compound	symmetry	system	functional	remark	result
Gd₆WO₁₂	R3̄	neutral W vacancy (V_W), tungsten chemical potential at its upper limit	ML-r²SCAN	-	ΔE_f 15.8 eV
AgAl₃As₂Se₂	P4̄m2	-	ML-HSE06	-	optical permittivity ε_opt 6.8
CdAg2B3Ir2Pd	Fdd2	-	ML-r²SCAN	-	bulk modulus K 175 GPa
NdInO3	Pnma	(100) surface	ML-r²SCAN	4f levels left out	IP 6.0 eV
BaMgIn2Ag2Te7	I-4	-	ML-r2SCAN+rVV10	-	shear modulus 9 GPa
SrPdO₃	R3̄	-	ML-r2SCAN, quasi-harmonic to first order	-	direction-averaged linear expansion coefficient α_L(300 K) computed with the r2SCAN functional 7 10⁻⁶/K
Pb₂Sb₂Te₄Se	P3̄m1	-	ML-r2SCAN+rVV10	-	bulk modulus K 36 GPa
amorphous 82.3ZrO₂-10.4ZnO-4.2Ta₂O₅-3.1TeO₂ (mol%)	-	-	ML-r²SCAN	a learned potential made the glass	static dielectric constant 23
GaN (0001̄)–Mg₂Y interface	-	-	ML-r²SCAN	-	interfacial energy -0.6 J m-2
Pd₃Ti₄Au	I4/mmm	-	ML-PBEsol	-	bulk resistivity at room temperature 35 μΩ·cm
BaPtNi	Cmcm	(010) surface	an ML model of the study of adsorption in HSE06 (starting from r2SCAN's structures)	-	E_ads(S) from HSE06 -2.1 eV
AlSb/GaSb₀.₉₃₇₅As₀.₀₆₂₅ heterojunction grown on InP(110)	-	-	ML-HSE06 with spin–orbit coupling	this method failed a lab check	valence band step from GaAs₀.₀₆₂₅Sb₀.₉₃₇₅ to AlSb -0.4 eV
Ca6Sb3As	P21/c	-	ML-r2SCAN+rVV10	-	ΔE_f -1.2 eV per atom
Ca₂Pb₃O₈	R3̄m	-	ML-HSE06	without LO-TO splitting	highest phonon wavenumber at q = 0 (without LO–TO splitting) 573 cm-1
NbRuSb	F4̄3m	Ge on the Sb site (Ge_Sb)	ML-r2SCAN with HSE06 band edges	further charges may be stable	trap level E_t − E_v (+1/0) 0.1 eV
amorphous Hf0.7Ta0.3O2.15 on InAs	-	-	ML-r2SCAN with hybrid band edges	a learned potential made the glass; this method failed a lab check	conduction band offset (Hf₀.₇Ta₀.₃O₂.₁₅ relative to InAs) 3.1 eV
amorphous Ge11S10Sb12Te57Se10	-	-	ML-r2SCAN+D3	a learned potential made the glass	per-atom formation energy 0.0 eV per atom
Cmc21 BaZnF4(010) on Pm-3m SrTiO3(100)	-	-	ML-r2SCAN+rVV10 with HSE06 band edges	-	valence band step from SrTiO₃ to BaZnF₄ -2.3 eV
Ca₆Sc₂O₉	P3̄1m	-	ML-r²SCAN	-	ΔE_f -3.4 eV per atom
Hg₃Zn₃Te₂O₁₂	Ia3̄d	Zn-on-Hg antisite defect (Zn_Hg)	ML-DD-RSH-CAM	further charges may be stable	trap level E_t − E_v (+1/0) 1.1 eV
Ti5Pd3	P4/mmm	-	ML-r²SCAN	-	shear modulus 54 GPa
Hf₃Pt₃As₄	I4̄3d	-	ML-HSE06	-	predicted E_g 1.4 eV
amorphous Ge33Se67	-	-	ML-r2SCAN+D3	a learned potential made the glass	per-atom formation energy -0.2 eV per atom
a-Sb₃₆As₈Se₄₅Te₁₁	-	-	ML-HSE06	a learned potential made the glass	predicted band gap (tail states excluded) 1.7 eV